Estimates for ideal, clean interfaces

With ML-predicted r²SCAN+rVV10, we obtain for a ZrN (100)/triclinic HfZrO4 (001) [baddeleyite (001)] stack (remark: this method failed a lab check: work of separation) an ideal work of separation of 2.05 J m⁻².